Properties predicted by machine learning for possibly hypothetical materials (not first-principles results)

ML-r²SCAN+rVV10 gives Mo (111)/1L-ZrS$_{3}$ a rigid work of separation of 5.2 J/m^2.
ML-r²SCAN+U predicts that Cu$_{3}$Ni$_{16}$O$_{19}$ (P1) has a G of 89 GPa.
ML-r²SCAN+rVV10 predicts that La$_{2}$PtSe (R$\bar{3}$m) (remark: without LO-TO splitting) has a highest-frequency Γ mode without LO–TO splitting of 154 cm^-1.
ML-r²SCAN with HSE06 band edges predicts that a tantalum antisite on the rhodium site in Ta$_{4}$InRh$_{3}$O$_{16}$ (R$\bar{3}$m) (defect formation energy minimized over growth conditions) (remark: further charges may be stable) has a ΔH$_{f}$ (E$_{F}$ = E$_{VBM}$ + E$_{g}$/2) of 0.7 eV.
ML-HSE06 + spin-orbit coupling predicts that a GaAs$_{0.0625}$Sb$_{0.9375}$/CdS$_{0.8125}$Se$_{0.1875}$ heterostructure, strained to In$_{0.375}$Ga$_{0.625}$Sb (001) (remark: this method failed a lab check) has a valence band offset of GaAs$_{0.0625}$Sb$_{0.9375}$ with respect to CdS$_{0.8125}$Se$_{0.1875}$ of 1.6 eV.
ML-r2SCAN meta-GGA gives a dilute Sr solute in W (Pm-3n) a ΔH$_{sol}$ (elemental solute reference) of 6.5 eV.
ML-r²SCAN+rVV10 with HSE06 band edges gives the orthorhombic Ag$_{2}$SO$_{4}$ (111)/tetragonal BaTe$_{2}$ (112) interface a valence band offset of Ag$_{2}$SO$_{4}$ with respect to BaTe$_{2}$ of -2.2 eV.
ML-r2SCAN meta-GGA gives Si$_{15.6}$Al$_{12.7}$Sc$_{4.7}$Ta$_{3.3}$O$_{59.8}$N$_{3.8}$ glass (remark: a learned potential made the glass) a ΔE$_{f}$ of -2.9 eV/atom.
an ML model of a dielectric-dependent hybrid + spin-orbit coupling predicts that a K$_{0.5}$Ag$_{0.5}$Nb$_{0.75}$Sb$_{0.25}$O$_{3}$/Ba$_{0.5}$Sr$_{0.5}$HfO$_{3}$ heterostructure, strained to K$_{0.5}$Na$_{0.5}$Ta$_{0.25}$Nb$_{0.75}$O$_{3}$ (001) (remark: this method failed a lab check) has a conduction band offset of Ba$_{0.5}$Sr$_{0.5}$HfO$_{3}$ with respect to K$_{0.5}$Ag$_{0.5}$Nb$_{0.75}$Sb$_{0.25}$O$_{3}$ of 2.6 eV.
ML-r2SCAN meta-GGA gives Ca2Al2Te2S3 (P-3m1) a predicted bandgap energy of 2.5 eV.
ML-r²SCAN+rVV10 predicts that the MgSnTe$_{2}$ (001) surface (I$\bar{4}$2d) has a surface energy of 0.3 J/m^2.
ML-r²SCAN+rVV10 with HSE06 band edges predicts that the cubic PbS (110)/hexagonal MoTe$_{2}$ (0001) interface has a valence band offset of PbS with respect to MoTe$_{2}$ of 0.5 eV.
ML-r²SCAN+rVV10 with HSE06 band edges predicts that YAlO$_{3}$ (100) covered by CuAu (101) has a Schottky barrier height for electrons of 3.6 eV.
ML-r²SCAN+rVV10 with HSE06 band edges predicts that TiO2-terminated SrTiO$_{3}$ (001) covered by Pd (111) has a Schottky barrier height for electrons of 0.8 eV.
ML-r2SCAN meta-GGA predicts that Ba$_{10}$Sr$_{7}$ZnSi$_{7}$O$_{32}$ (C2) has a hole mass of 10 m0.
ML-r²SCAN+rVV10 with HSE06 band edges predicts that ZnAl$_{2}$O$_{4}$ (001) covered by Co (0001) has a Schottky barrier height for electrons of 2.6 eV.
ML-r²SCAN and r²SCAN+rVV10 gives Zr$_{4}$Te$_{3}$Pt$_{2}$S$_{18}$ (Pc) an ion-clamped dielectric constant of 9.
ML-r2SCAN meta-GGA gives La$_{24.7}$Si$_{12.7}$O$_{62.5}$ glass (remark: a learned potential made the glass) a predicted bandgap with tail states of 4.3 eV.
ML-r2SCAN meta-GGA predicts that W3Ti on amorphous Al2O3 (remark: a learned potential made the glass; this method failed a lab check) has an eWF of 3.9 eV.
ML-r2SCAN meta-GGA predicts that V and Ca on each other's sites in CaV$_{3}$O$_{5}$ (Cmcm) (charge: 0) has a formation energy of a pair of neighbouring anti-site defects of 2.7 eV.
ML-r2SCAN meta-GGA gives a dilute Nb solute in Mo a ΔH$_{sol}$ (elemental solute reference) of -0.5 eV.
ML-r²SCAN+rVV10 gives Ba$_{33.5}$Nb$_{6.4}$Ta$_{3}$O$_{57.1}$ glass (remark: a learned potential made the glass) an energy of formation of -3.0 eV/atom.
ML-r²SCAN+rVV10 gives La$_{4}$C$_{2}$Se (R$\bar{3}$m) an E$_{form}$ of -0.8 eV/atom.
ML-r2SCAN meta-GGA predicts that an amorphous SiO$_{2}$/HfO$_{2}$ stack with an oxide layer whose cations are 50% technetium and 50% zirconium (remark: a learned potential made the glass; this method failed a lab check; the HfO2 is largely crystalline) has a Vth change of -0.20 V.
ML-r²SCAN+rVV10 with HSE06 band edges gives P-4m2 AlGaAs2(001) [zincblende (100)] on I4mm BaSrTi2O6(110) [perovskite (100)] a valence band offset of AlGaAs$_{2}$ with respect to BaSrTi$_{2}$O$_{6}$ of 2.3 eV.
ML-r²SCAN+U gives Nb$_{2}$Cr$_{3}$S$_{8}$ (P6$_{3}$mc) a predicted bandgap energy of 0.0 eV.
ML-r²SCAN+rVV10 with HSE06 band edges predicts that the tetragonal Cu$_{2}$CdGeSe$_{4}$ (001)/orthorhombic SiSe$_{2}$ (010) interface has a valence band offset of Cu$_{2}$CdGeSe$_{4}$ with respect to SiSe$_{2}$ of 1.7 eV.
ML-HSE06 + spin-orbit coupling predicts that In0.0625Al0.8125Ga0.125As0.9375Sb0.0625/AlAs0.5P0.5 on In0.375Al0.625As(001) (remark: this method failed a lab check) has a valence band offset of In$_{0.0625}$Al$_{0.8125}$Ga$_{0.125}$As$_{0.9375}$Sb$_{0.0625}$ with respect to AlAs$_{0.5}$P$_{0.5}$ of 0.3 eV.
ML-r²SCAN+rVV10 with HSE06 band edges gives Cu$_{2}$O (111) covered by Ta (110) a Schottky barrier height for electrons of 0.9 eV.
ML-r²SCAN+rVV10 with HSE06 band edges predicts that hexagonal Mg (0001)/orthorhombic ThS$_{2}$ (100) (remark: this method failed a lab check) has a Schottky barrier height for electrons of -0.3 eV.
ML-r2SCAN meta-GGA predicts that Sr2Pd3Sn4 (Fmmm) has a G of 24 GPa.
ML-r²SCAN+rVV10 with HSE06 band edges gives Hf-terminated SrHfO$_{3}$ (101) covered by Sb (0001) a Schottky barrier height for electrons of 3.4 eV.